Estimates, from a fitted model

Columns: ML-estimated enthalpy of formation [eV/atom]; ML-estimated coefficient of thermal conductivity [W/(m K)]; ML-estimated elastic modulus [GPa]
silver hydrogen difluoride (AgHF2) = -1.38 1.1 17
thallous triiodide (TlI3) = -0.34 0.44 15
AgBi = 0.03 17 34
BaCeH15Cl3O21 = -1.08 1.4 26
Er0.95Dy0.05Cd2 = -0.37 23 80
Zn6BAs5 = -0.21 2.8 90
tantalum(III) bromide (TaBr3) = -1.05 1.6 32
IBr3 = -0.16 0.76 14